{"compound": "Sr2La4Se3C2", "space_group": "I4/mmm", "method": "ML-r2SCAN+rVV10", "remark": "probably metallic, and in good metals electrons carry most of the heat", "minimum lattice thermal conductivity [W/(m K)]": 0.58}
{"compound": "AgSb3S6", "space_group": "C2/m", "method": "ML-r²SCAN", "minimum lattice thermal conductivity [W/(m K)]": 0.48}
{"compound": "Li5Sr9(BO3)7F2", "space_group": "P1", "method": "ML-r²SCAN", "minimum lattice thermal conductivity [W/(m K)]": 1.2}
{"compound": "Y2Au3Cr4Al", "space_group": "P-4m2", "method": "ML-r²SCAN", "remark": "probably metallic, and in good metals electrons carry most of the heat", "minimum lattice thermal conductivity [W/(m K)]": 0.64}
{"compound": "Pm6Si2ON2", "space_group": "C2/m", "method": "ML-r²SCAN", "remark": "probably metallic, and in good metals electrons carry most of the heat", "minimum lattice thermal conductivity [W/(m K)]": 0.76}
{"compound": "Y2AsSb", "space_group": "I4/mmm", "method": "ML-r²SCAN", "remark": "probably metallic, and in good metals electrons carry most of the heat", "minimum lattice thermal conductivity [W/(m K)]": 0.65}
{"compound": "Au6SnGe3Si6P12", "space_group": "P3m1", "method": "ML-r²SCAN", "minimum lattice thermal conductivity [W/(m K)]": 0.79}
{"compound": "Co2Si2O7", "space_group": "Fd-3m", "method": "ML-r2SCAN+U", "minimum lattice thermal conductivity [W/(m K)]": 3.0}
{"compound": "LaTcC2", "space_group": "Cmcm", "method": "ML-r²SCAN", "remark": "probably metallic, and in good metals electrons carry most of the heat", "minimum lattice thermal conductivity [W/(m K)]": 1.2}
{"compound": "SrZr6Al9Sn3", "space_group": "P6_3/mmc", "method": "ML-r²SCAN", "remark": "probably metallic, and in good metals electrons carry most of the heat", "minimum lattice thermal conductivity [W/(m K)]": 1.0}
{"compound": "W2Tc5Ge2", "space_group": "C2/m", "method": "ML-r²SCAN", "remark": "probably metallic, and in good metals electrons carry most of the heat", "minimum lattice thermal conductivity [W/(m K)]": 1.1}
{"compound": "Cr7In2Ni8As7O47", "space_group": "P4_2nm", "method": "ML-r2SCAN+U", "remark": "probably metallic, and in good metals electrons carry most of the heat", "minimum lattice thermal conductivity [W/(m K)]": 1.9}
{"compound": "EuBaH4", "space_group": "Cmc21", "method": "ML-r²SCAN", "minimum lattice thermal conductivity [W/(m K)]": 0.65}
{"compound": "Nb2W6Cr3", "space_group": "C2/m", "method": "ML-r²SCAN", "remark": "probably metallic, and in good metals electrons carry most of the heat", "minimum lattice thermal conductivity [W/(m K)]": 1.0}
{"compound": "C20H20Br4I2N4", "space_group": "P-1", "method": "ML-r2SCAN+rVV10", "minimum lattice thermal conductivity [W/(m K)]": 0.60}
{"compound": "Sc5RuRh4", "space_group": "P4/mmm", "method": "ML-r²SCAN", "remark": "probably metallic, and in good metals electrons carry most of the heat", "minimum lattice thermal conductivity [W/(m K)]": 1.0}